Surrogate-model predictions

Q: What does ML-HSE give for Ge on Al's site next to W on Al's site in alpha-Al2O3 (space group R-3c)?
A: The binding energy (positive if they attract) (between neutral defects) is 0.97 eV.

Q: What does surrogate HSE give for interstitial Ni next to an Y atom occupying a Zn lattice site in wurtzite ZnO?
A: The binding energy (positive if they attract) (Fermi level at the conduction band's bottom) is 0.11 eV.

Task: estimate the surrogate HSE result for interstitial F next to a Ge atom occupying a Ga lattice site in monoclinic Ga<sub>2</sub>O<sub>3</sub>.
Answer: binding energy (positive if they attract) (Ge_Ga(+1) + F_i(0) → Ge_Ga–F_i(+1)) -0.07 eV

Task: estimate the surrogate HSE result for a Se atom occupying an O lattice site next to a Cd atom occupying a Hf lattice site in monoclinic HfO<sub>2</sub>.
Answer: binding energy (positive if they attract) (Cd_Hf(0) + Se_O(+6) → Cd_Hf–Se_O(+6)) 2.54 eV

Task: estimate the ML-HSE result for interstitial Cr next to a P atom occupying an O lattice site in alpha-quartz SiO<sub>2</sub>.
Answer: binding energy (positive if they attract) (P_O(+1) + Cr_i(+2) → P_O–Cr_i(+3)) -0.44 eV

Task: estimate the ML-estimated HSE result for interstitial Si next to an As atom occupying a C lattice site in 3C-SiC.
Answer: binding energy (positive if they attract) (Fermi level at the valence band's top) -0.99 eV

Q: What does ML-estimated HSE give for Mn on Zr's site next to Si on Zr's site in monoclinic ZrO2 (space group P21/c)?
A: The binding energy (positive if they attract) (Mn_Zr(+1) + Si_Zr(0) → Mn_Zr–Si_Zr(+1)) is 0.43 eV.

Q: What does surrogate HSE give for C on As's site next to Zn on B's site in cubic BAs (space group F-43m)?
A: The binding energy (positive if they attract) (C_As(-1) + Zn_B(+1) → C_As–Zn_B(0)) is 1.07 eV.